Estimated by a model fitted to DFT

ML-r2SCAN+rVV10 run on Cr(110) coating on SrHfO3(001) (remark: this method failed a lab check: a work of adhesion's change between two substrates) finished: work of separation = 2.11 J/m²
ML-r2SCAN+rVV10 run on Nb3Te4(10-10)/RbDyO2(10-14) interface (remark: this method failed a lab check: work of separation) finished: work of separation = 1.07 J/m²
ML-r2SCAN+rVV10 run on NiSb(10-10)/Cs2PbCl6(100) interface (remark: this method failed a lab check: work of separation) finished: work of separation = 0.2 J/m²
ML-r2SCAN+rVV10 run on Tc(10-11)/Pt(110) interface finished: work of separation = 5.24 J/m²
ML-r2SCAN+rVV10 run on ScPd3(111)/NiSi2(110) interface finished: work of separation = 3.23 J/m²
ML-r2SCAN+rVV10 run on SrPd2(111)/W5Si3(110) interface finished: work of separation = 2.51 J/m²
ML-r2SCAN+rVV10 run on WB2(0001)/LuIr2(110) interface finished: work of separation = 5.41 J/m²
ML-r2SCAN+rVV10 run on Pnma SrY2O4(001) on P42/mnm GeO2(110) finished: work of separation = 1.18 J/m²
ML-r2SCAN+rVV10 run on hexagonal BN(0001)/Sr4As2O(101) interface finished: work of separation = 0.4 J/m²
ML-r2SCAN+rVV10 run on P4/nmm ZrS(001) on Fd-3m LaRh2(100) finished: work of separation = 1.83 J/m²
ML-r2SCAN+rVV10 run on I4/mcm V5Si3(100) on Fm-3m Co(100) finished: work of separation = 4.62 J/m²
ML-r2SCAN+rVV10 run on TiSe(10-10)/Ag2GeS3(100) interface (remark: this method failed a lab check: work of separation) finished: work of separation = 1.04 J/m²